Surrogate-model predictions

{"formula": "orthorhombic TiGe2(111) grown on cubic Mo3Si(100)", "xc": "estimated r²SCAN+rVV10", "work of separation [J/m²]": 3.7}
{"formula": "hexagonal Mg(0001) grown on tetragonal AlInP2(100) [zincblende (110)]", "xc": "estimated r²SCAN+rVV10", "remark": "this method failed a lab check: work of separation", "work of separation [J/m²]": 1.11}
{"formula": "cubic ScSb(100) grown on trigonal CaCd2As2(10-11)", "xc": "estimated r²SCAN+rVV10", "remark": "this method failed a lab check: work of separation", "work of separation [J/m²]": 0.75}
{"formula": "face-centered cubic Ag(111) grown on cubic CuI(100)", "xc": "estimated r²SCAN+rVV10", "remark": "this method failed a lab check: work of separation", "work of separation [J/m²]": 0.65}
{"formula": "P4/mmm Sr2Nb5O9(001) on I4/mmm K2MgH4(001)", "xc": "estimated r²SCAN+rVV10", "remark": "this method failed a lab check: work of separation", "work of separation [J/m²]": 1.64}
{"formula": "tetragonal Nb4O5(201) grown on rhombohedral RbLaO2(0001)", "xc": "estimated r²SCAN+rVV10", "remark": "this method failed a lab check: work of separation", "work of separation [J/m²]": 0.34}
{"formula": "cubic LaCd(111) grown on hexagonal Ta4AlC3(0001)", "xc": "estimated r²SCAN+rVV10", "work of separation [J/m²]": 2.79}
{"formula": "cubic ZrRh3(100) grown on hexagonal Pt2Si3(0001)", "xc": "estimated r²SCAN+rVV10", "work of separation [J/m²]": 4.71}
{"formula": "hexagonal MgB2(0001) grown on perovskite YScO3(100)", "xc": "estimated r²SCAN+rVV10", "remark": "this method failed a lab check: work of separation", "work of separation [J/m²]": 2.1}
{"formula": "SiO2(110) [I-42d] grown on tetragonal HgI2(001)", "xc": "estimated r²SCAN+rVV10", "work of separation [J/m²]": 0.74}
{"formula": "hexagonal VB2(10-12) grown on cubic Si(110)", "xc": "estimated r²SCAN+rVV10", "remark": "this method failed a lab check: work of separation", "work of separation [J/m²]": 3.16}
{"formula": "cubic SrF2(110) grown on orthorhombic P2O5(100)", "xc": "estimated r²SCAN+rVV10", "work of separation [J/m²]": 0.29}